## TiWC$_2$ (space group P6$_3$/mmc, No. 194), (10$\bar{1}$0) face
ML-r2SCAN results
workfunction: 4.10 eV

## Ba(110)/La-terminated La$_2$SiO$_5$(010) interface
ML-r2SCAN+rVV10 with HSE06 band edges results
Schottky barrier height for electrons: 1.11 eV

## Cs$_{14}$Sc$_6$Bi$_2$PPd$_{10}$ (space group C2/m, No. 12)
ML-r2SCAN results
modulus of elasticity in shear: 6.1 GPa

## Zr5BePdPb3 (space group Pmm2)
ML-r2SCAN results
intrinsic resistivity at 300 K: 70 μΩ cm

## SiO$_2$-ZnO-In$_2$O$_3$ glass (molar ratio 41.7:39.3:19)
ML-r2SCAN+rVV10 results
remark: a learned potential made the glass
E: 87 GPa

## Sr6Ti3Ge5B36 (space group I41/amd)
ML-r2SCAN results
intraband plasma frequency: 2.11 eV

## Zn4NiPd3Pt2 (space group P4/mmm), (111) surface
ML-r2SCAN results
workfunction: 4.62 eV

## Ce$_4$Zr$_6$In$_3$SiRh$_{18}$ (space group P$\bar{6}$2m, No. 189), (30$\bar{3}$2) face
ML-RPBE results
adsorption energy of OH calculated with the RPBE functional: -1.39 eV

## Li$_2$Fe$_2$Y$_2$O$_3$NI$_5$ (space group C2/m, No. 12)
ML-HSEsol results
estimated energy band gap: 2.20 eV

## RbInH$_2$ (space group Cmcm, No. 63)
ML-r2SCAN results
hole effective mass: 0.37 m_e

## Al$_3$O$_3$(BO$_3$) (space group Pm, No. 6)
ML-r2SCAN results
modulus of elasticity in shear: 79 GPa

## ordered Mg$_3$Sb$_{1.5}$As$_{0.5}$ (space group Ia$\bar{3}$, No. 206), (111) face
ML-r2SCAN+rVV10 results
ionization energy: 4.47 eV

## KNb$_{0.75}$Ta$_{0.25}$O$_3$/KNb$_{0.5}$Ta$_{0.5}$O$_3$ heterojunction, strained to Ba$_{0.5}$Pb$_{0.5}$TiO$_3$ (001)
an ML model of a dielectric-dependent hybrid + SOC results
remark: this method failed a lab check
conduction-band edge of KTa$_{0.5}$Nb$_{0.5}$O$_3$ above that of KTa$_{0.25}$Nb$_{0.75}$O$_3$: 0.20 eV

## P6/mmm YSi2(11-20) on Pbam PbZrO3(001)
ML-r2SCAN+rVV10 with HSE06 band edges results
remark: this method failed a lab check
Schottky barrier height for electrons: 0.53 eV

## NiHg$_2$Te$_3$Se$_2$ (space group P2$_1$/c, No. 14)
ML-r2SCAN+rVV10 results
formation energy: -0.12 eV per atom

## Cu$_2$CdSiTeSe$_3$ (space group Cm, No. 8), Al-for-Si substitution, growth conditions most conducive to defect formation
ML-r2SCAN with HSE06 band edges results
remark: further charges may be stable
formation energy ΔE$_f$ with the Fermi level at the center of the bandgap: 0.28 eV

## RhP2 (space group Pbca)
ML-HSE06 results
estimated energy band gap: 0.89 eV

## ZrPt$_8$ (space group I4/mmm, No. 139), (107) face
ML-RPBE results
E$_{ad}$ of H using RPBE: -0.43 eV

## Ni$_2$PtAu$_2$Al$_5$ (space group R$\bar{3}$m, No. 166), (0001) face
ML-r2SCAN results
r²SCAN adsorption energy of H: 0.19 eV

## Li$_2$BaGa$_2$O$_2$N$_2$ (space group P4$_2$/m, No. 84), diffusion of interstitial Li, ion charge: 2, path: the easiest
ML-HSE06 on a learned potential's paths results
migration energy: 0.43 eV

## HgIn$_4$As$_4$S (space group R3m, No. 160)
ML-r2SCAN+rVV10, quasi-harmonic to first order results
α$_V$/3 at 300 K (r2SCAN): 4.4 ×10⁻⁶ K⁻¹

## CaFe$_{12}$B$_6$ (space group R$\bar{3}$m, No. 166)
ML-PBEsol results
intrinsic resistivity at 300 K: 46.2 μΩ cm

## RuSb$_2$(010)/CaTiO$_3$(001) interface
ML-r2SCAN+rVV10 results
remark: this method failed a lab check
interfacial work of separation: 0.55 J/m^2

## IrP$_2$ (space group P2$_1$/c, No. 14), Te-for-P substitution, growth conditions most conducive to defect formation
ML-r2SCAN with HSE06 band edges results
remark: further charges may be stable
formation energy ΔE$_f$ with the Fermi level at the center of the bandgap: 0.78 eV

## MgBr$_2$(0001)/Ca$_4$P$_2$O(110) junction
ML-r2SCAN+rVV10 with HSE06 band edges results
valence-band edge of MgBr$_2$ above that of Ca$_4$P$_2$O: -4.98 eV

## Ga$_{0.9375}$In$_{0.0625}$Sb/MgTe$_{0.0625}$Se$_{0.9375}$ heterojunction, strained to GaAs (001)
ML-HSE06 + SOC results
remark: this method failed a lab check
conduction-band edge of MgSe$_{0.9375}$Te$_{0.0625}$ above that of In$_{0.0625}$Ga$_{0.9375}$Sb: 0.19 eV

## AgSbTeO$_6$ (space group P$\bar{3}$1c, No. 163)
ML-r2SCAN results
formation energy: -1.04 eV per atom

## Fe3ZnN (space group R-3m)
ML-HSE06 results
estimated energy band gap: 0.00 eV

## C$_{12}$H$_{18}$ClIrO (space group P$\bar{1}$, No. 2), Cu interstitial
an ML model of the study of a defect (r2SCAN, against HSE06's band edges) results
remark: further charges may be stable
defect formation energy (DFE) with E$_F$ at the center of the band gap, under defect-favoring growth conditions: 2.12 eV

## two-layer TiNbS$_4$ slab
ML-r2SCAN+rVV10 results
remark: this method failed a lab check
work of adhesion: 0.349 J/m^2

## Cd$_2$HgSeS$_2$ (space group Cmc2$_1$, No. 36)
ML-DD-r2SCANH with spin-orbit coupling results
estimated energy band gap: 1.59 eV

## Cr$_3$Sn$_2$RuO$_{10}$ (space group P$\bar{1}$, No. 2)
ML-r2SCAN results
formation energy: -1.96 eV per atom